# Estimates from a network trained on simulations for materials that may not exist (not calculations)

InGaO₃ (0001) [P6₃/mmc] on BaMg₂P₂ (0001) [P3̄m1]
functional: ML-r2SCAN+rVV10
remark: this method failed a lab check
interface separation energy: 1.3 J/m²